According to ML-r2SCAN meta-GGA, LaSnNiP2 [P6_3mc] has an elastic constant (C33) of 103 GPa.

According to ML-r2SCAN meta-GGA, YFe3Al8 [R3m] has an elastic constant (C33) of 212 GPa.

At the ML-r2SCAN meta-GGA level, Ce8Mg51Sc17 [C2/m] shows an elastic constant (C33) of 87 GPa.

According to ML-r2SCAN meta-GGA, La2Pt4Ge3As [P-4m2] has an elastic constant (C33) of 185 GPa.

At the ML-r2SCAN meta-GGA level, Pt8GeS2 [C2/m] shows an elastic constant (C33) of 238 GPa.

According to ML-r2SCAN+U, GaCO3 [C2/c] has an elastic constant (C33) of 203 GPa.

According to ML-r2SCAN meta-GGA, Zr3RhIrIn3 [P-6] has an elastic constant (C33) of 177 GPa.

At the ML-r2SCAN meta-GGA level, Sc3Ru2Ga [P4/mmm] shows an elastic constant (C33) of 180 GPa.

According to ML-r2SCAN+rVV10, TaIrSe4 [Cm] has an elastic constant (C33) of 102 GPa.

According to ML-r2SCAN meta-GGA, Zr2VSe4 [P4_2/nmc] has an elastic constant (C33) of 128 GPa.

According to ML-r2SCAN meta-GGA, PdY6Sc [P4/mmm] has an elastic constant (C33) of 68 GPa.

At the ML-r2SCAN+rVV10 level, C22H28Ca2La2N4O6 [P-1] shows an elastic constant (C33) of 37 GPa.

At the ML-r2SCAN+U level, LaTlO4 [Pmm2] shows an elastic constant (C33) of 158 GPa.

At the ML-r2SCAN+rVV10 level, BaSnTe2 [Pmc21] shows an elastic constant (C33) of 52 GPa.

At the ML-r2SCAN+U level, Cd2VO4 [I4_1/a] shows an elastic constant (C33) of 176 GPa.

At the ML-r2SCAN meta-GGA level, ScCoZn3 [P-1] shows an elastic constant (C33) of 156 GPa.

According to ML-r2SCAN meta-GGA, SrYPdPt [Amm2] has an elastic constant (C33) of 99 GPa.

According to ML-r2SCAN+rVV10, C8N12O2 [C2/c] has an elastic constant (C33) of 47 GPa.

According to ML-r2SCAN meta-GGA, BaGa2O4 [Pnma] has an elastic constant (C33) of 260 GPa.

At the ML-r2SCAN meta-GGA level, LuV6Sn6 [P6/mmm] shows an elastic constant (C33) of 257 GPa.

At the ML-r2SCAN and HSE06 level, Ti3ReO7 [Amm2] shows an elastic constant (C33) of 394 GPa.

At the ML-r2SCAN meta-GGA level, ScInF4 [C2/c] shows an elastic constant (C33) of 72 GPa.

According to ML-r2SCAN meta-GGA, HfYInC [P63mc] has an elastic constant (C33) of 182 GPa.

According to ML-r2SCAN meta-GGA, Pd4Au3Al [I4_1/amd] has an elastic constant (C33) of 193 GPa.

At the ML-r2SCAN meta-GGA level, VCrSb2 [Pmc2_1] shows an elastic constant (C33) of 125 GPa.

At the ML-r2SCAN+U level, PbMnFe2O6 [C2/c] shows an elastic constant (C33) of 192 GPa.

At the ML-r2SCAN meta-GGA level, AgBiPtS3 [P212121] shows an elastic constant (C33) of 72 GPa.

According to ML-r2SCAN meta-GGA, CaAu2In5 [I422] has an elastic constant (C33) of 90 GPa.

At the ML-r2SCAN meta-GGA level, MgZr2Nb [P4/mmm] shows an elastic constant (C33) of 99 GPa.

At the ML-r2SCAN meta-GGA level, Sc3SrMg8 [P3m1] shows an elastic constant (C33) of 87 GPa.

At the ML-r2SCAN meta-GGA level, CoRuIr2 [P4/mmm] shows an elastic constant (C33) of 493 GPa.

According to ML-r2SCAN meta-GGA, Co3NiPt5 [I4mm] has an elastic constant (C33) of 318 GPa.